According to ML-r2SCAN+rVV10, the (001) surface plane of Ga₄Te₃S (P2/m) has an ionization potential (IP) of 5.3 eV. According to ML-r2SCAN+rVV10, the (11-1) surface plane of MnSnSi₂O₆ (C2/c) has an ionization potential (IP) of 5.4 eV. According to ML-DFT-r2SCAN, the (001) surface plane of LiMgTaO₄ (lithium magnesium tantalum oxide) (P4₁22) has an ionization potential (IP) of 6.6 eV. At the ML-r2SCAN+rVV10 level, the (131) surface of AgSr3Pt(NbO4)3 (C2/c) shows an ionization potential (IP) of 4.8 eV. According to ML-DFT-r2SCAN, the (112) surface plane of Cs₂AlTlSe₄ (cesium aluminum thallium selenide) (P4₁22) has an ionization potential (IP) of 4.7 eV. According to ML-r2SCAN+rVV10, the (100) surface plane of La₂YAgS₅ (lanthanum yttrium silver sulfide) (Cmc2₁) has an ionization potential (IP) of 5.3 eV. At the ML-DFT-r2SCAN level, the (201) surface plane of Eu₂PdH₄ (europium palladium hydride) (Pnma) shows an ionization potential (IP) of 2.7 eV. At the ML-DFT-r2SCAN level, the (-111) surface of BaAuU2O8 (P-1) shows an ionization potential (IP) of 5.9 eV.